Estimated by a model fitted to DFT

crystal; symmetry; system; method; result
SiGe; F-43m; diffusing La interstitials carrying total charge +3, ordered zinc-blende; ML-estimated r2SCAN; rate-limiting migration barrier 1.59 eV
Sc2O3; Ia-3; Cu migration by the interstitial mechanism, bixbyite, charge +1; ML-estimated r2SCAN; activation energy for migration 0.83 eV
TiO2; I41/amd; I hopping via vacancies, anatase, on O's site, paired with a vacancy of O, charge +1; surrogate r2SCAN; migration barrier 2.84 eV
litharge-type SnO; -; interstitial W atoms in charge state +6; ML-predicted r2SCAN; hopping barrier for long-range diffusion 1.7 eV
monoclinic HfO2; -; N_O-V_O pair in charge state +3; estimated HSE06; long-range migration barrier 2.05 eV
Si2N2O; Cmc21; mobile interstitial Sn with charge +2, orthorhombic; surrogate r2SCAN; migration barrier 0.92 eV
4H-SiC; -; C-site In with an adjacent C vacancy carrying total charge 0; ML-predicted HSE06; energy barrier for diffusion (excluding formation) 5.82 eV
WSe2; -; -1 state of B atom at an interstitial site, bulk 2H; estimated r2SCAN; rate-limiting migration barrier 1.19 eV